Values estimated by a neural network for real and hypothetical materials (not calculations).

We ran ML-r2SCAN on AuIn2 on CdTe(001) and found that its specific interface energy γi is 0.50 J/m^2. We ran ML-r2SCAN+rVV10 on C11H15FN2O5 (C2) and found that its mh is 10.6 m_0. We ran ML-r2SCAN+rVV10 on MgSe2(100) on top of BeO(10-10) (remark: this method failed a lab check) and found that its work of separation (WoS) is 0.51 J/m^2. We ran ML-r2SCAN+rVV10 with HSE06 band edges on a film of SrMg2As2(0001) on CaHCl(001) and found that its VBM of SrMg2As2 relative to CaHCl is 3.75 eV. When the (010) surface of SrZnOSe (Cmcm) (from the bulk band edges) is calculated with ML-HSE06, the ionization potential is 6.26 eV. When the Na2O(111)/Cu(111) interface is calculated with ML-r2SCAN+rVV10 with HSE06 band edges, the n-type barrier height is 2.56 eV. When the β-gallia-structured Al2O3(100)/Pt3Sn(111) interface is calculated with ML-r2SCAN+rVV10 (remark: this method failed a lab check), the interfacial cleavage energy is 0.55 J/m^2. When Hf(10-11) on top of Pt2Ge(10-11) is calculated with ML-r2SCAN+rVV10 (remark: this method failed a lab check), the work of separation (WoS) is 4.90 J/m^2. When AuIn7Nd24O48 (C2, monoclinic) is calculated with ML-r2SCAN, the E_form is -3.16 eV atom⁻¹. When Ac2La3Mn6As10Rh4 (I4/mmm, tetragonal) is calculated with ML-r2SCAN, the B0 is 85 GPa. We ran ML-HSE06 with spin–orbit coupling on the GaAsSb (Sb fraction 0.5)/Si heterojunction on Si0.5Ge0.5(001) (remark: this method failed a lab check) and found that its CBM of Si relative to GaAs0.5Sb0.5 is -0.64 eV. We ran ML-r2SCAN on Mn-doped Mo at 650 K and found that its ΔG_seg at grain boundaries is -0.39 eV.